Estimates for ideal, clean interfaces

cadmium cyanamide (01-12) deposited on monoclinic HZO(001) [ferroelectric hafnia (100)] by ML-predicted r2SCAN+rVV10 => work of separation 0.99 J/m²
thorium(100) deposited on KSmS2(0001) by ML-predicted r2SCAN+rVV10 (remark: this method failed a lab check: work of separation) => work of separation 0.57 J/m²
VRh3(111) deposited on dihafnium silicide (001) by ML-predicted r2SCAN+rVV10 => work of separation 4.9 J/m²
zirconium disilicide (001) deposited on ruthenium diboride (001) by ML-predicted r2SCAN+rVV10 => work of separation 3.74 J/m²
Ru5Si3(110) deposited on Hf5Ge3(10-10) by ML-predicted r2SCAN+rVV10 => work of separation 4.7 J/m²
magnesium(0001) on MgB-terminated magnesium diboride (10−14) (aluminium diboride structure) by ML-predicted r2SCAN+rVV10 (remark: this method has passed no lab check, and failed one on pairs that react) => work of separation 1.73 J/m²
rhodium silicide (100) deposited on bismuth germanate (100) by ML-predicted r2SCAN+rVV10 (remark: this method failed a lab check: work of separation) => work of separation 1.42 J/m²
scandium diboride (10-11) deposited on TaMoN(001) by ML-predicted r2SCAN+rVV10 => work of separation 2.19 J/m²
Pmmn Cu3Al(100) on P-421m BaTe3(100) by ML-predicted r2SCAN+rVV10 (remark: this method failed a lab check: work of separation) => work of separation 1.53 J/m²
PtSn2(111) deposited on hafnium pentatelluride (010) by ML-predicted r2SCAN+rVV10 => work of separation 0.34 J/m²
P63/m Nb3Te4(10-10) on Fm-3m YB12(100) by ML-predicted r2SCAN+rVV10 => work of separation 1.72 J/m²
Ti2AlN(0001) deposited on nickel phosphorus trisulfide (001) by ML-predicted r2SCAN+rVV10 (remark: this method failed a lab check: work of separation) => work of separation 3.3 J/m²